{"compound": "intermetallic AuNi₂ (101̄1)", "space_group": "R3̄m", "method": "ML-r2SCAN", "E_vac − E_F [eV]": 4.8}
{"compound": "RbKMg4SbAsO2", "space_group": "Pmma", "method": "ML-r2SCAN+rVV10", "estimated E_gap [eV]": 1.4}